Estimated by a model fitted to DFT

According to ML-estimated r²SCAN+rVV10, In(110) covered by Ni3C(01-12) has an ideal work of separation (W_sep) of 3 J m⁻².